Estimates, from a fitted model

Each compound, then its ML-estimated band gap [eV]
Na$_2$Zn(SiS$_3$)$_2$ 3.72
Rb1.92Na0.08PtCl6 2.14
InSb$_2$BrO$_4$ 2.56
lithium tin arsenide (LiSnAs) 0.55
Ba$_{0.2}$Sr$_{1.8}$CaMoO$_6$ 2.74
Ag$_3$As$_{6.6}$P$_{4.4}$ 1.08
SrY$_{0.94}$Fe$_{0.06}$AgS$_3$ 2.38
cerium palladium indium sulfide (Ce$_3$PdInS$_7$) 1.54
rubidium hafnium copper sulfide (RbHfCuS$_3$) 1.62
CsHf0.32W1.68O6 3.46
Hg$_{0.036}$Pb$_{0.364}$Ca$_{0.3}$Sr$_{0.3}$MoO$_4$ 3.42
sodium samarium oxide (NaSm$_2$O$_5$) (Pmmn) 4.18
In$_3$SiAg$_3$Se$_8$ 1.63
I$\bar{4}$2m Na$_2$BaSiS$_4$ 4.28
potassium gallium tin selenide (KGaSn$_3$Se$_8$) 1.81
Ga2Se0.7Te2.3 1.24
Na$_2$Zn$_3$Ge$_2$S$_8$ 3.18
Aea2 Tl$_4$Hg$_{2.94}$Zn$_{0.06}$Sb$_2$As$_8$S$_{20}$ 1.92
Ag$_2$CdGeSe$_4$ 1.42
SrZn$_{0.05}$Ca$_{1.95}$V$_2$O$_8$ 3.51
SrMgGeS$_4$ 3.30
CaClH$_{0.95}$O$_{0.05}$ 4.97
Mn0.8TeZn0.2 1.78
cesium lutetium cobalt oxide (CsLu$_2$CoO$_5$) 1.94